Surrogate-model predictions

We ran estimated HSE on a calcium–scandium defect pair (Ca(C)–Sc(Si)) in 4H-silicon carbide (remark: shallow levels aren't counted) and found that its triple donor level (2+/3+) above Ev is 0.2 eV.
We ran surrogate HSE on a rhenium–selenium defect pair (Re(Al)–Se(O)) in θ-alumina (C2/m) (remark: shallow levels aren't counted) and found that its double donor level (+/2+) above Ev is 2.38 eV.
We ran ML-predicted HSE on a pair made of strontium substituting for gallium and interstitial vanadium in β-gallium oxide (remark: shallow levels aren't counted) and found that its double donor level (+/2+) above Ev is 2.37 eV.
When an oxygen–cobalt defect pair (O(F)–Co(i)) in fluorite calcium fluoride is calculated with ML-estimated HSE (remark: shallow levels aren't counted), the triple donor level (2+/3+) above Ev is 1.18 eV.
We ran surrogate HSE on a silicon–silicon defect pair (Si(Hf)–Si(O)) in monoclinic hafnium oxide (remark: shallow levels aren't counted) and found that its transition level (2-/0) above Ev is 3.58 eV.
When a strontium–vacancy defect pair (Sr(Al)–V(N)) in aluminum nitride (AlN) is calculated with ML-HSE (remark: shallow levels aren't counted), the double acceptor level (2-/-) above Ev is 5.25 eV.
We ran estimated HSE on a germanium–copper defect pair (Ge(Zr)–Cu(i)) in monoclinic zirconia (P21/c) (remark: shallow levels aren't counted) and found that its transition level (3-/-) above Ev is 5 eV.
We ran ML-estimated HSE on a carbon–iodine defect pair (C(Si)–I(O)) in α-quartz silica (P3221) (remark: shallow levels aren't counted) and found that its triple donor level (2+/3+) above Ev is 0.11 eV.